Estimated by a model fitted to DFT

At the surrogate HSE06 level, the first-neighbour pair formed by a single Ni interstitial and the N_i defect in zinc-blende SiGe (an ordered alloy) shows a binding energy of the -1 complex of 0.64 eV.
According to ML-predicted HSE06, the As_O-Sn_Hf pair in monoclinic HfO2 [P21/c] has a binding energy of the pair in charge state +7 of 0.11 eV.
According to ML-predicted HSE06, interstitially diffusing Br with charge -1 in zinc-blende ZnSe has a migration barrier of 0.78 eV.
At the ML-estimated HSE06 level, a complex of substitutional W on the Al site and Ti occupying one Al site at nearest-neighbour separation in sapphire (Al2O3) shows a binding energy (positive if they attract) (Ti_Al(-1) + W_Al(-1) → Ti_Al–W_Al(-2)) of 0.4 eV.
According to surrogate HSE06, Sn on B's site next to interstitial Mn in hexagonal BN has a stabilization energy of the pair in Sn_B(0) + Mn_i(+1) → Sn_B–Mn_i(+1) of 2.22 eV.
According to ML-predicted HSE06, a nearest-neighbor pair of yttrium on the gallium site and magnesium in place of one gallium atom in wurtzite GaN [P63mc] (remark: shallow levels aren't counted) has a transition level for 0/-1 relative to the VBM of 0.21 eV.
According to ML-r2SCAN, vacancy-mediated Re_N (V_N partner) in WC-type TaN has a migration energy of 4.9 eV.
According to ML-estimated HSE06, La on the Ge sublattice next to an empty Ge lattice site in alpha-quartz GeO2 [P3121] (remark: shallow levels aren't counted) has an energy of the -1/-2 transition above the valence band top of 3.85 eV.
According to surrogate r2SCAN, interstitial F diffusion in TiO2 [P42/mnm] (rutile, charge +1) has a migration barrier of 1.54 eV.
According to surrogate HSE06, a Co_i interstitial next to an extra, interstitial copper atom in 4H-SiC has a binding energy with the Fermi level at mid-gap of -0.05 eV.
According to surrogate HSE06, a complex of Hf on the Ga site and an extra, interstitial In atom in InGaZnO4 [P2/m] (an ordered alloy) has a binding energy for Hf_Ga(+1) + In_i(+1) → Hf_Ga–In_i(+2) of -0.12 eV.
According to ML-HSE06, In_i in the +3 charge state in LaAlO3 (rhombohedral) has a migration barrier of 1.25 eV.
At the ML-estimated HSE06 level, antimony migration by the interstitial mechanism in WSe2 [P63/mmc] (bulk 2H, charge -1) shows a rate-limiting migration barrier of 1.22 eV.
At the ML-predicted HSE06 level, a complex of interstitial Mn and substitutional Ge on the Y site at nearest-neighbour separation in cubic Y2O3 [Ia-3] shows an energy released by the reaction Ge_Y(+1) + Mn_i(+4) → Ge_Y–Mn_i(+5) of -0.24 eV.
According to ML-estimated HSE06, the first-neighbour pair formed by a single Cu interstitial and substitutional Fe on the Si site in α-quartz SiO2 [P3221] has a pair binding energy for a Fermi level at the valence band's top of -0.32 eV.
At the ML-estimated r2SCAN level, the interstitial W atom carrying total charge +1 in orthorhombic YF3 shows a migration barrier of 1.54 eV.
At the estimated HSE06 level, substitutional Br on the O sublattice diffusing with a O vacancy with charge +3 in ZrSiO4 [I41/amd] (zircon-type) shows a migration energy of 2.91 eV.
According to surrogate HSE06, the +3 state of In on interstitial sites in Y3Al5O12 (garnet) has a migration barrier of 1.01 eV.
At the estimated HSE06 level, a Mn_i interstitial beside substitutional Ge on the Zr sublattice in monoclinic ZrO2 [P21/c] (remark: shallow levels aren't counted) shows a (+1/0) level measured from the valence band maximum of 3.46 eV.
According to estimated HSE06, P at a site normally held by Ge and the C interstitial on neighbouring sites in diamond-cubic Ge [Fd-3m] has a binding energy of the complex formed via P_Ge(+1) + C_i(-1) + e⁻ → P_Ge–C_i(-1) of 1 eV.
At the estimated r2SCAN level, Cr(i), q = +1 in AlN (wurtzite) shows a rate-limiting migration barrier of 1.81 eV.
At the estimated HSE06 level, interstitial Cu and Ca occupying one Sn site on neighbouring sites in rutile SnO2 (remark: shallow levels aren't counted) shows an energy of the 0/-1 transition above the valence band top of 2.52 eV.
According to ML-HSE06, Zr at a site normally held by Si adjacent to C on the Si sublattice in beta-Si3N4 (remark: shallow levels aren't counted) has a transition level above valence band (-2/-3) of 4.93 eV.
According to surrogate r2SCAN, substitutional S on the Rh sublattice diffusing with a Rh vacancy in Rh [Fm-3m] (fcc) has a hopping barrier for long-range diffusion of 1.18 eV.